Estimated by a model fitted to DFT

| Crystal | Symmetry | Case | Functional | Remark | Result |
|---|---|---|---|---|---|
| monoclinic HfO2 | P21/c | Si on the O site beside N on the O site | estimated HSE06 | shallow levels aren't counted | -1/-3 charge-state transition energy above the VBM 4.07 eV |
| α-Al2O3 | - | interstitial Cu beside an Al interstitial | ML-predicted HSE06 | shallow levels aren't counted | +5/+4 level relative to the VBM 1.76 eV |
| 3C-SiC | F-43m | complex of Mg occupying one Si site and one Ni atom in an interstitial position at nearest-neighbour separation | ML-HSE06 | shallow levels aren't counted | transition level above valence band (-1/-2) 2.05 eV |
| HfZrO4 | Pc | complex of substitutional silver on the zirconium sublattice and yttrium in place of one hafnium atom, an ordered alloy | ML-predicted HSE06 | shallow levels aren't counted | -3/-4 level, VBM-referenced 2.03 eV |
| BN | F-43m | extra Co atom between lattice sites and an extra Cl atom between lattice sites on neighbouring sites | estimated HSE06 | shallow levels aren't counted | position of the -1/-2 level above the VBM 5.73 eV |
| bixbyite In$_{2}$O$_{3}$ | - | substitutional Cl on the O site neighboring an interstitial vanadium atom | estimated HSE06 | shallow levels aren't counted | (2+/3+) CTL above the VBM 1.97 eV |
| α-quartz SiO2 | - | nearest-neighbor pair of a H interstitial and a Ga atom occupying a Si site | ML-HSE06 | shallow levels aren't counted | +1/0 ionization level above the VBM 0.23 eV |
| β-Ga2O3 | C2/m | N on O's site next to Re on Ga's site | ML-predicted HSE06 | shallow levels aren't counted | transition level above valence band (+2/+1) 2.02 eV |
| monoclinic ZrO2 | - | Ba on Zr's site next to interstitial C | ML-predicted HSE06 | shallow levels aren't counted | location of ε(-3/-4) above the valence band edge 4.19 eV |
| diamond cubic Si | Fd-3m | Au on the Si site next to Pt on the Si site | surrogate HSE06 | shallow levels aren't counted | thermodynamic charge transition level (+1/0) from the valence band 0.31 eV |
| beta-Si3N4 | - | Fe on Si's site next to Mg on Si's site | ML-predicted HSE06 | shallow levels aren't counted | ε(-2/-3) above the valence band maximum 2.76 eV |
| rhombohedral LaAlO3 | R-3c | single Re atom replacing La as a nearest neighbour of the Sb-on-Al substitution | ML-predicted HSE06 | shallow levels aren't counted | thermodynamic +2/+1 level above the valence band 3.63 eV |
| wurtzite GaN | - | La_Ga-Li_Ga pair | surrogate HSE06 | shallow levels aren't counted | -1/-2 level relative to the VBM 1.52 eV |
| wurtzite ZnO | P63mc | S on O's site next to interstitial vanadium (V, which isn't a vacancy) | ML-estimated HSE | shallow levels aren't counted | transition level above valence band (+2/+1) 1.91 eV |
| crystalline InGaZnO4, with Ga and Zn ordered in rows | - | nearest-neighbor pair of an oxygen atom at an interstitial site and an indium interstitial | ML-HSE06 | shallow levels aren't counted | position of the +3/+1 level above the VBM 1.29 eV |
| bixbyite Sc2O3 | - | N occupying one O site with interstitial Cu as its nearest neighbour | ML-HSE06 | shallow levels aren't counted | ε(0/-2) referenced to the valence band edge 5.37 eV |
| zinc-blende ZnTe | - | 1NN complex of substitutional Nb on the Zn site with Li on the Zn sublattice | ML-predicted HSE06 | shallow levels aren't counted | energy of the 0/-1 transition above the valence band top 1.6 eV |
| B1 MgO | - | complex of an extra, interstitial H atom and a Li_i interstitial | ML-HSE06 | shallow levels aren't counted | ε(+2/0) − E_V 4.29 eV |
| cubic InP | F-43m | first-neighbour pair formed by one Se atom in place of a host P atom and Ga occupying one P site | ML-HSE06 | shallow levels aren't counted | ε(0/-1) − E_V 0.88 eV |
| 2H-AlN | - | As on N's site next to Br on N's site | ML-HSE06 | shallow levels aren't counted | ε(+3/+2) referenced to the valence band edge 0.55 eV |
| zinc-blende GaAs | - | Ge on Ga's site next to interstitial Be | estimated HSE06 | shallow levels aren't counted | transition level above valence band (+3/+1) 0.53 eV |
| alpha-quartz GeO2 | P3121 | Ga_O-Na_Ge complex | ML-estimated HSE06 | shallow levels aren't counted | 0/-1 charge-state transition energy above the VBM 3.82 eV |
| hafnon (HfSiO4) | - | complex of the F interstitial and the Sr_Si substitutional defect at nearest-neighbour separation | surrogate HSE06 | shallow levels aren't counted | +2/+1 level relative to the VBM 0.64 eV |
| C | Fd-3m | Zr_C-Cl_i pair | surrogate HSE06 | shallow levels aren't counted | +2/+1 thermodynamic level (from VBM) 0.01 eV |
| zinc-blende ZnS | F-43m | complex of Ag replacing a Zn atom and a La atom occupying a Zn site | surrogate HSE06 | shallow levels aren't counted | thermodynamic +1/0 level above the valence band 0.31 eV |